These calculated values have been blurred a little, so none is exact.

For a Mg_Sc center in cubic Sc2O3 (Ia-3), the transition level ε(0/-1) measured down from the CBM expected from approximate HSE06 is about 5.3 eV.
Going by approximate HSE06, the metastable transition level ε(+2/+1) measured from the VBM for the Sn_Ga-O_N associate in wurtzite GaN (P6_3mc) should be 2.68 eV.
The approximate r²SCAN (Ansatz, unrelaxed, k points: 4, spin orbit: False) value of the shift in the Schottky barrier for electrons for the Sb_Si defect coordinated to 3 Ti and 3 Si at site 1 in plane 1 of Si/a-Ti0.50Si0.50 junction sample 11 is 0.07 eV.
When diffusion of interstitial Ta in Ge (Fd-3m, diamond-cubic, 2+ charge state, unpaired electrons: 3) is treated with approximate r2SCAN, the 3D migration barrier is 1.5 eV.
The approximate r2SCAN number for the highest solute-jump saddle-point energy Esp of diffusion of the Al_Ni-Va_Ni complex in Ni (Fm-3m, fcc) is 1.11 eV.
In the case of the Ga-doped a-Ti0.50Si0.50/Si contact (wide sample 3, dopant on Si site 6 in plane 2, coordination: 2 Ti + 4 Si), the shift in the Schottky barrier for electrons from approximate HSE06+SOC is 0.1 eV.
Here the band offset VBM(Si0.625Ge0.3125Sn0.0625) − VBM(Si) for Si0.625Ge0.3125Sn0.0625/Si (substrate: Si(001)) is given by approximate HSE06+SOC as 0.72 eV.
